Estimates, from a fitted model

For each compound: ML-estimated thermal conductivity [W/mK]; ML-estimated enthalpy of formation [eV/atom]; ML-estimated shear modulus μ [GPa]; ML-estimated α_L [ppm/°C]; ML-estimated Debye temperature Θ_D [K]
Li1.44As0.4Se1.56 = 1.4 -0.9 11 23.5 212
AlZn3Sn3SbP6 = 2.9 -0.32 37 6.7 337
SmAlMo2Se2S5 = 2.0 -1.2 35 9.4 294
Sc2Se3 (scandium sesquiselenide) = 2.9 -1.9 34 12.2 297
RbZnCl3 = 0.72 -1.8 7.9 31.0 174
KLiO (space group P21/m) = 2.9 -1.7 18 27.1 387
C3Ir = 51 0.48 100 4.5 419
RbAg2Cl3 = 0.27 -1.2 6.6 34.0 141
KIn5Se8 = 1.0 -0.76 13 14.6 168
MgGa2SnSe6 = 1.2 -0.8 17 9.4 213
(H3O)CsWO4 = 1.0 -1.7 11 25.4 208
Ag0.0126Cu0.4074Bi2Se3 = 0.65 -0.33 17 14.7 159
ordered BaTe0.5S0.5 = 3.1 -2.2 21 13.9 194
ordered Ba2SiTe0.5Se3.5 = 0.73 -1.6 16 16.4 182
GaTe0.8Se0.2 = 4.8 -0.58 17 12.3 189
NbP0.76As0.19 = 14 -1.0 110 7.6 522
KGdTe2O8 = 2.8 -1.9 35 12.0 319
Tl3SbSe3 = 0.32 -0.35 6.4 22.4 107
Mn3Sn2Se6 = 1.5 -0.63 19 12.8 189
SrIrS3 = 2.2 -1.1 37 11.8 260
Ca3P2 (tricalcium diphosphide) = 3.9 -1.3 26 14.9 364
Dy2ZrS5 = 1.5 -2.1 47 12.8 317
Mg2Ge0.36Si0.64 = 4.0 -0.29 47 13.6 532
DySbTe2O = 1.2 -1.5 24 14.8 185
Ag3AlAs8V = 1.1 -0.15 32 12.2 248
Ca1.004Mg0.3928Zn0.5892Fe0.011Mn0.003C2O6 = 3.5 -2.2 42 13.5 521
LaCoSb = 1.8 -0.76 35 12.5 247
BaGa2SiSe6 (space group R3, #146) = 0.65 -1.1 20 11.2 219
K3TiS4 = 1.3 -1.5 9 30.1 219
Ga2GePbO6 = 2.3 -1.9 45 6.4 362
CrAs2 (chromium diarsenide) = 6.4 -0.22 80 11.8 431
CuCr0.4Sn1.6S4 = 1.1 -0.55 29 11.4 276